Estimated by a model fitted to DFT

| compound | method | remark | work of separation [J/m²] |
|---|---|---|---|
| Ce(111)–A-type sesquioxide-type La2O3(0001) interface | estimated r²SCAN+rVV10 | this method failed a lab check: a work of adhesion's change between two substrates | 1.28 |
| Ti(0001) on CaSnO3(001) (orthorhombic perovskite structure) | estimated r²SCAN+rVV10 | this method failed a lab check: a work of adhesion's change between two substrates | 5.03 |